- NaCuCo2F8 [Cmmm, no. 65]: ML-HSE06 hybrid DFT estimated bandgap energy 0.8 eV